a-In10Te83Si7; ML-r2SCAN with HSE06's shift (remark: a learned potential made the glass; this method failed a lab check); predicted Tauc gap: 0.7 eV